Estimates, from a fitted model

For each compound: ML-estimated thermal conductivity [W/m·K]; ML-estimated bulk modulus [GPa]; ML-estimated melting temperature T_m [K]
Fe3CuS2: 2.86, 100, 1200
Zr2Ga9Ru16: 8.8, 220, 1800
Sr0.95LiBa0.05P: 2.57, 46, 1500
Zn0.7Be0.3Se: 5.3, 72, 1600
Cu2SrMoO6: 1.79, 63, 1400
OsSi2: 19.9, 220, 1900
LiK2I3: 0.94, 14, 780
BaAs2H7O10: 1.44, 34, 720